{"formula": "Na3LiCa4Co4F24", "sg": "P2/c", "xc": "ML-r2SCAN+U", "me* (DOS) [m₀]": 28}